Machine-learning estimates, not calculations

monoclinic HfO2, nearest-neighbor pair of a lithium atom at an interstitial site and a V_O vacancy by ML-HSE06 → defect-pair binding energy for v_O(0) + Li_i(+1) → v_O–Li_i(+1) 0.69 eV
4H-SiC, Re_C bound to a nearest-neighbour C vacancy in the +2 charge state by ML-estimated r2SCAN → migration energy 4.95 eV